Surrogate-model predictions:

compound & space group & case & method & remark & result \\
\hline
β-Al$_{0.75}$In$_{0.5}$Ga$_{0.75}$O$_3$/β-Al$_{1.25}$In$_{0.25}$Ga$_{0.5}$O$_3$, coherently strained to ($\bar{2}$01)-oriented β-In$_{0.25}$Ga$_{1.75}$O$_3$ & - & - & an ML model of a dielectric-dependent hybrid + spin-orbit coupling & this method failed a lab check & valence band step from the second layer to the first layer 0.4 eV \\
YGa$_2$ in contact with CdTe(110) & - & - & ML-r²SCAN & - & interfacial energy 0.2 J/m² \\
HfC & Fm$\bar{3}$m & diffusion of interstitial C, path: the easiest & ML-r²SCAN on a learned potential's paths & - & migration barrier 0.6 eV \\
Re$_3$Sr on top of HfO$_2$, with 4.5 interfacial O atoms per nm² & - & - & ML-r²SCAN & a learned potential made the glass; this method failed a lab check & effective workfunction Φ$_{eff}$ 3.5 eV \\
Rb3TlSc2Te6 & C2/c & (11-1) surface & ML-r²SCAN & - & surface energy γ 0.2 J/m² \\
Li$_{12}$U$_4$Br$_3$F$_{21}$ & Cm & - & ML-r²SCAN+U and HSE06 & - & electronic part of the relative permittivity (ε$_{el}$) 2.6 \\
Al-terminated Nb$_2$AlC(0001) covered by CuPd(110) & - & - & ML-r²SCAN+rVV10 & this method failed a lab check & work of separation 4.1 J/m² \\
Sr$_3$IrIn$_3$ (131) surface & C2/m & - & ML-RPBE & - & RPBE adsorption energy of CO -1.7 eV \\